Estimates from a network trained on simulations for possibly hypothetical materials:

Task: estimate the ML-r2SCAN result for Ba2CrO5 [C2/m].
Answer: predicted least direct gap 1.12 eV

Q: What does ML-r2SCAN give for cubic K₂GeF₆?
A: The predicted least direct gap is 7.42 eV.

Q: What does ML-r2SCAN+rVV10 give for Mg₂In₂TaN₅ [Cm, monoclinic]?
A: The predicted least direct gap is 1.65 eV.

Q: What does ML-HSE06 give for K₃Ba₂NpS₆ [C2/m, monoclinic]?
A: The predicted least direct gap is 1.97 eV.

Q: What does ML-r2SCAN+U+rVV10 give for K₂LiPuBr₆ [P2₁/c, monoclinic]?
A: The predicted least direct gap is 2.05 eV.

Task: estimate the ML-r2SCAN+U result for Fr2RbVF6 [Fm-3m].
Answer: predicted least direct gap 2.01 eV

Q: What does ML-r2SCAN+rVV10 give for ordered Na₂Mg₀.₇₅Cd₀.₂₅OF₂ [C2/c, monoclinic]?
A: The predicted least direct gap is 3.29 eV.

Task: estimate the ML-r2SCAN+U result for CaNiTiO₄ [C2, monoclinic].
Answer: predicted least direct gap 2.87 eV

Task: estimate the ML-HSE06 result for ordered Sr₀.₂₅Ba₀.₇₅S [Pm, monoclinic].
Answer: predicted least direct gap 3.17 eV

Q: What does ML-GW (G0W0@r2SCAN) give for BiSbSe₃ [P2/m, monoclinic]?
A: The predicted least direct gap is 0.76 eV.

Task: estimate the ML-HSE06 result for HgIn₂H₈ [C2/m, monoclinic].
Answer: predicted least direct gap 3.31 eV

Task: estimate the ML-r2SCAN result for RbNTeO3F4 [P-1].
Answer: predicted least direct gap 4.13 eV

Task: estimate the ML-HSE06 result for LaLu₃Br₄ [Pmn2₁, orthorhombic].
Answer: predicted least direct gap 0.74 eV

Q: What does ML-r2SCAN+U give for Mg2Ti10FeSnO26 [Pm]?
A: The predicted least direct gap is 1.07 eV.

Q: What does ML-HSE06 give for ordered LiI₀.₂₅Cl₀.₇₅ [Pmn2₁, orthorhombic]?
A: The predicted least direct gap is 6.07 eV.

Task: estimate the ML-r2SCAN+rVV10 result for Ge(SO₄)₂ [C2/m, monoclinic].
Answer: predicted least direct gap 4.50 eV